{"formula": "monoclinic AlCaF5", "sg": "C2/c, no. 15", "case": "Al-site Mn", "xc": "ML-DD-RSH-CAM", "remark": "further charges may be stable", "(-1/0) level relative to the valence band maximum [eV]": 6.76}
{"formula": "triclinic PtSi3As2", "sg": "P1, no. 1", "case": "As-site O", "xc": "ML-hybrid DFT (HSE06)", "remark": "further charges may be stable", "(-1/0) level relative to the valence band maximum [eV]": 0.64}
{"formula": "rhombohedral BeCO3", "sg": "R-3c, no. 167", "case": "interstitial H atom", "xc": "ML-r²SCAN with HSE06 band edges", "remark": "further charges may be stable", "(-1/0) level relative to the valence band maximum [eV]": 4.20}
{"formula": "Nb2S9", "sg": "P-1", "case": "interstitial H", "xc": "ML-r²SCAN+rVV10 with HSE06 band edges", "remark": "further charges may be stable", "(-1/0) level relative to the valence band maximum [eV]": 0.61}
{"formula": "CsTlV2O6", "sg": "C2/c", "case": "Si on V's site", "xc": "ML-r²SCAN with HSE06 band edges", "remark": "further charges may be stable", "(-1/0) level relative to the valence band maximum [eV]": 1.50}
{"formula": "tetragonal InCuS2", "sg": "I-42d, no. 122", "case": "vacant Cu site", "xc": "ML-r²SCAN with HSE06 band edges", "remark": "further charges may be stable", "(-1/0) level relative to the valence band maximum [eV]": 0.04}
{"formula": "tetragonal TeOF2", "sg": "I41/amd, no. 141", "case": "vacant F site", "xc": "ML-DD-RSH-CAM", "remark": "further charges may be stable", "(-1/0) level relative to the valence band maximum [eV]": 4.68}
{"formula": "orthorhombic MoTe2O7", "sg": "Pmn21, no. 31", "case": "vacant O site", "xc": "ML-hybrid DFT (HSE06)", "remark": "further charges may be stable", "(-1/0) level relative to the valence band maximum [eV]": 3.16}